formula, symmetry, method, remark, result
La3CuSi2, "C2/c, No. 15", ML-r2SCAN, -, Drude plasma energy ħΩ_p 1.6 eV
Ba6La3AtS3O19, "P21, No. 4", ML-r2SCAN, without LO-TO splitting, top zone-centre optical mode 1005 cm⁻¹